Estimated by a model fitted to DFT

According to surrogate HSE06, an iron atom at an interstitial site beside an indium atom occupying an aluminum site in α-Al2O3 has a charge-conserving binding energy for In_Al(0) + Fe_i(0) → In_Al–Fe_i(0) of 0.36 eV. At the ML-HSE06 level, a nearest-neighbor pair of a Co atom at an interstitial site and substitutional F on the O sublattice in HfO2 in Pca21 shows a defect-pair binding energy for F_O(-1) + Co_i(-1) → F_O–Co_i(-2) of 0.91 eV. At the ML-estimated HSE06 level, a complex of a Na atom occupying an In site and a F atom at an interstitial site in c-In2O3 shows a neutral binding energy of 1.17 eV. According to ML-predicted HSE06, F at an interstitial site adjacent to the S_O substitutional defect in A-La2O3 has a binding energy for S_O(+4) + F_i(-1) → S_O–F_i(+3) of 1.7 eV. At the estimated HSE06 level, a nearest-neighbor pair of ruthenium at a silicon site and substitutional manganese on the silicon sublattice in 4H-SiC shows a binding energy in the neutral charge state of 1.06 eV. According to ML-estimated HSE06, Si on Ga's site next to interstitial Fe in wurtzite GaN has a pair binding energy at total charge +1 of 0.06 eV. According to surrogate HSE06, the Hf_Zr-Zn_Zr pair in monoclinic ZrO2 has a fixed-charge binding energy for Hf_Zr(0) + Zn_Zr(+1) → Hf_Zr–Zn_Zr(+1) of 0.04 eV. At the estimated HSE06 level, B substituting for Si next to a Cl interstitial in silicon shows a neutral binding energy of 1.84 eV. According to surrogate HSE06, a nearest-neighbor pair of interstitial Li and a Ge_i interstitial in quartz-type GeO2 has a binding energy at E_F = mid-gap of -1.04 eV. At the estimated HSE06 level, F on S's site next to interstitial Fe in 2H-MoS2 shows a binding energy (positive if they attract) (between neutral defects) of 0.9 eV. At the ML-HSE06 level, the Ga monovacancy next to interstitial Co in zinc-blende GaSb in F-43m shows a binding energy with pair and constituents neutral of 1.48 eV. At the surrogate HSE06 level, Si replacing a Ge atom beside a Se atom occupying a Ge site in germanium shows a binding energy at E_F = the valence band's top of -0.06 eV. According to ML-HSE06, the first-neighbour pair formed by the H interstitial and a single Co interstitial in monoclinic Ga2O3 has a charge-conserving binding energy for Co_i(+1) + H_i(+1) + 2 e⁻ → Co_i–H_i(0) of -0.01 eV. According to ML-HSE06, the nearest-neighbour configuration of substitutional W on the Si site and the Sb-on-Si substitution in zinc-blende SiGe (an ordered alloy) has a charge-neutral pair binding energy of 0.33 eV. At the surrogate HSE06 level, substitutional Ge on the Ga site directly beside the Te-on-P substitution in zinc-blende GaP in F-43m shows a binding energy (positive if they attract) (Ge_Ga(+1) + Te_P(+1) + 2 e⁻ → Ge_Ga–Te_P(0)) of -0.12 eV. At the estimated HSE06 level, an Y_Si substitution paired with a V_N vacancy in β-Si3N4 in P63/m shows a pair binding energy for a Fermi level at the valence band's top of 3.19 eV.